{"compound": "Na2P2B6", "space_group": "Pc", "method": "ML-r2SCAN+rVV10", "remark": "without LO-TO splitting", "highest Γ-point phonon frequency [cm-1]": 1141}
{"compound": "amorphous As15Se76Te9", "method": "ML-r2SCAN+rVV10", "remark": "a learned potential made the glass", "ρ [g/cm³]": 4.46}
{"compound": "Mg2Y–AlGaAs2 (001) interface", "method": "ML-r2SCAN meta-GGA", "interfacial energy [J/m^2]": -1.05}
{"compound": "CuMgRbCsF6", "space_group": "No. 1", "method": "ML-r2SCAN meta-GGA", "electron band mass [m_e]": 21.7}